Surrogate-model predictions

monoclinic ZrO2 [P21/c], Al on Zr's site next to Zn on Zr's site by ML-predicted HSE → binding energy (positive if they attract) (Fermi level at the conduction band's bottom) -0.03 eV
monoclinic HfO₂ [P2₁/c, #14], Mg replacing Hf neighboring interstitial Be by ML-HSE → binding energy (positive if they attract) (Fermi level at the conduction band's bottom) 0.19 eV
SiC [F-43m], I migration by the vacancy mechanism, 3C, on C's site, paired with a vacancy of C, charge -1 by ML-r²SCAN → migration barrier 4.87 eV
diamond cubic Si, interstitial Fe neighboring interstitial H by estimated HSE → binding energy (positive if they attract) (between neutral defects) 1.61 eV
corundum (Al₂O₃), B replacing Al neighboring P replacing Al by ML-predicted HSE (remark: shallow levels aren't counted) → transition level above valence band (+3/+2) 0.03 eV
HfZrO₄ [Pc, #7], W replacing Hf neighboring interstitial C, chemically ordered alloy by ML-estimated HSE (remark: shallow levels aren't counted) → transition level above valence band (-5/-6) 5.46 eV
wurtzite GaN, Ba replacing Ga neighboring Zr replacing Ga by ML-predicted HSE (remark: shallow levels aren't counted) → transition level above valence band (+1/0) 0.67 eV
Si₂N₂O [Cmc2₁, #36], B replacing Si neighboring interstitial Mn by ML-predicted HSE → binding energy (positive if they attract) (between neutral defects) 4.39 eV